Estimated by a model fitted to DFT

crystal & symmetry & system & method & remark & result \\
\hline
rutile (TiO2) & - & F interstitial with one Co atom in an interstitial position as its nearest neighbour & ML-predicted HSE06 & shallow levels aren't counted & energy of the +4/+3 transition above the valence band top 0.35 eV \\
α-quartz SiO2 & P3221 & B on Si's site next to interstitial Be & ML-predicted HSE06 & shallow levels aren't counted & position of the +1/-1 level above the VBM 6.47 eV \\
C-type Y2O3 & - & first-neighbour pair formed by Cl at a site normally held by O and the Al_Y substitutional defect & ML-estimated HSE06 & shallow levels aren't counted & -1/-2 ionization level above the VBM 5.5 eV \\
2H-WSe2 & - & In substituting for W next to Sn replacing a W atom & ML-estimated HSE06 & shallow levels aren't counted & location of ε(-1/-2) above the valence band edge 0.57 eV \\
monoclinic HfO2 & - & Lu_Hf-Mn_Hf pair & ML-estimated HSE06 & shallow levels aren't counted & ε(0/-1) referenced to the valence band edge 1.34 eV \\
hexagonal GeO2 & - & H_i defect immediately neighbouring the Na interstitial & ML-predicted HSE06 & shallow levels aren't counted & +2/0 ionization level above the VBM 3.62 eV \\
baddeleyite (ZrO$_2$) & - & complex of a Ge-on-Zr substitution and a vanadium interstitial defect & ML-estimated HSE06 & shallow levels aren't counted & (2−/−) defect level above the top of the valence band 4.62 eV \\
theta-Al2O3 & C2/m & nearest-neighbor pair of an extra, interstitial H atom and B substituting for Al & ML-predicted HSE06 & shallow levels aren't counted & ε(+1/-1) − E_V 4.49 eV \\
zinc-blende AlAs & F-43m & P_As-Be_i complex & surrogate HSE06 & shallow levels aren't counted & transition level above valence band (+2/0) 1.04 eV \\
4H-SiC & - & nearest-neighbor pair of substitutional O on the Si sublattice and Br substituting for Si & ML-HSE06 & shallow levels aren't counted & +3/+2 level, VBM-referenced 1 eV \\
diamond & - & 1NN complex of Sn substituting for C with an extra Na atom between lattice sites & ML-HSE06 & shallow levels aren't counted & transition level above valence band (+1/-1) 5.09 eV \\
HfZrO4 & Pc & nearest-neighbor pair of O in place of one Zr atom and Mg at a Hf site, an ordered alloy & estimated HSE06 & shallow levels aren't counted & transition level above valence band (-3/-4) 3.51 eV \\
rutile SnO2 & - & Se_O-Si_O complex & estimated HSE06 & shallow levels aren't counted & +4/+2 level, VBM-referenced 1.46 eV \\
c-In2O3 & - & calcium replacing an indium atom paired with a V_In vacancy & ML-predicted HSE06 & shallow levels aren't counted & ε(+2/+1) referenced to the valence band edge 0.38 eV \\
cubic ZnSe & - & Y in place of one Zn atom paired with a Li interstitial & estimated HSE06 & shallow levels aren't counted & +2/+1 ionization level above the VBM 2.41 eV \\
zircon-type HfSiO4 & - & nearest-neighbour configuration of C occupying one O site and one Zn atom in place of a host Si atom & ML-predicted HSE06 & shallow levels aren't counted & location of ε(-2/-4) above the valence band edge 4.81 eV \\
silicon & - & As_Si-Cl_Si pair & estimated HSE06 & shallow levels aren't counted & thermodynamic +1/0 level above the valence band 0.77 eV \\
2H-MoS2 & P63/mmc & C substituting for S paired with Si on the S site & ML-predicted HSE06 & shallow levels aren't counted & position of the 0/-1 level above the VBM 0.87 eV \\
ceria (CeO2) & Fm-3m & Lu_Ce-N_O pair & ML-HSE06 & shallow levels aren't counted & transition level above valence band (+4/+3) 1.31 eV \\
wurtzite AlN & P63mc & Hf on Al's site next to P on N's site & ML-HSE06 & shallow levels aren't counted & energy of the +4/+3 transition above the valence band top 0.01 eV \\
wurtzite ZnO & P63mc & Ti on the Zn site paired with a Ni atom at an interstitial site & ML-HSE06 & shallow levels aren't counted & thermodynamic charge transition level (+4/+3) from the valence band 0.2 eV \\
β-Ga2O3 & - & complex of Cu on the Ga site and Nb on the Ga site & ML-HSE06 & shallow levels aren't counted & +2/+1 charge-state transition energy above the VBM 0.95 eV \\
GaSb-I & - & Li substituting for Ga immediately neighbouring a vacancy on the Ga sublattice & estimated HSE06 & shallow levels aren't counted & -1/-2 ionization level above the VBM 0.16 eV \\
rock-salt MgO & - & S at an O site beside N in place of one O atom & ML-predicted HSE06 & shallow levels aren't counted & +2/+1 charge-state transition energy above the VBM 0.96 eV \\